ML estimates for real and hypothetical materials (not simulated directly):

Compound  Functional  Remark  n-type barrier height [eV]
β-Ga2O3(100) covered by HfRh3  ML-r²SCAN with HSE06 band edges  this method failed a lab check  0.4
GaN(0001) covered by La2Sn5  ML-r²SCAN with HSE06 band edges  this method failed a lab check  0.9
diamond(111) covered by NbIr  ML-r²SCAN with HSE06 band edges  this method failed a lab check  4.1
IrSn2 on c-BN(001)  ML-r²SCAN with HSE06 band edges  this method failed a lab check  3.4
AlN(000-1) covered by Sb  ML-r²SCAN with HSE06 band edges  this method failed a lab check  2.9
GaN(000-1) covered by LaSi2  ML-r²SCAN with HSE06 band edges  this method failed a lab check  0.7
Sc2Pt on InGaAs2(001)  ML-r²SCAN with HSE06 band edges  this method failed a lab check  -0.3
InP(001) covered by NiAs2  ML-r²SCAN with HSE06 band edges  this method failed a lab check  0.5
ZnS(110) covered by Ni2In3  ML-r²SCAN with HSE06 band edges  this method failed a lab check  1.6
CdSe(0001) covered by ScCo  ML-r²SCAN with HSE06 band edges  this method failed a lab check  -0.5
diamond(111) covered by Hf2Si  ML-r²SCAN with HSE06 band edges  this method failed a lab check  4.1
Ge(001) covered by FeZn13  ML-r²SCAN with HSE06 band edges  this method failed a lab check  0.6
Ti3Cu4 on ZnO(0001)  ML-r²SCAN with HSE06 band edges  this method failed a lab check  -0.7
AlAs(001) covered by Mo2S3  ML-r²SCAN with HSE06 band edges  this method failed a lab check  1.0
Hf2Ga3 on BeTe(110)  ML-r²SCAN with HSE06 band edges  this method failed a lab check  1.7
β-Ga2O3(001) covered by TiZn2  ML-r²SCAN with HSE06 band edges  this method failed a lab check  0.0
Zr2Pd on β-Ga2O3(-201)  ML-r²SCAN with HSE06 band edges  this method failed a lab check  -0.3
3C-SiC(110) covered by ScRh3  ML-r²SCAN with HSE06 band edges  this method failed a lab check  0.6
VP on SiGe(001)  ML-r²SCAN with HSE06 band edges  this method failed a lab check  0.7
LaTe on InP(001)  ML-r²SCAN with HSE06 band edges  this method failed a lab check  0.2
YPb3 on SiGe(001)  ML-r²SCAN with HSE06 band edges  this method failed a lab check  0.3
AlGaN2(0001) covered by YRh5  ML-r²SCAN with HSE06 band edges  this method failed a lab check  2.0
ZnSe(001) covered by PdCu3  ML-r²SCAN with HSE06 band edges  this method failed a lab check  1.2
β-Ga2O3(001) covered by TiPdGe  ML-r²SCAN with HSE06 band edges  this method failed a lab check  0.1
InGaP2(001) covered by CuAl2  ML-r²SCAN with HSE06 band edges  this method failed a lab check  0.8
β-Ga2O3(-201) covered by TiNi2Ga  ML-r²SCAN with HSE06 band edges  this method failed a lab check  -0.1
diamond(110) covered by MoAl5  ML-r²SCAN with HSE06 band edges  this method failed a lab check  4.4
N-terminated diamond(001) covered by PdSi  ML-r²SCAN with HSE06 band edges  this method failed a lab check  3.2
O-terminated diamond(001) covered by PdH  ML-r²SCAN with HSE06 band edges  this method failed a lab check  3.3
Si(111) covered by Mo2N  ML-r²SCAN with HSE06 band edges  this method failed a lab check  0.5
InGaAs2(110) covered by V5Si3  ML-r²SCAN with HSE06 band edges  this method failed a lab check  -0.1
H-terminated diamond(001) covered by AuPb3  ML-r²SCAN with HSE06 band edges  this method failed a lab check  4.9